ML-r2SCAN+rVV10 with HSE06 band edges gives N<sub>S</sub> in triclinic niobium sulfide Nb<sub>2</sub>S<sub>9</sub> (space group P-1) (remark: further charges may be stable) a transition level above valence band (0/-1) of 0.9 eV.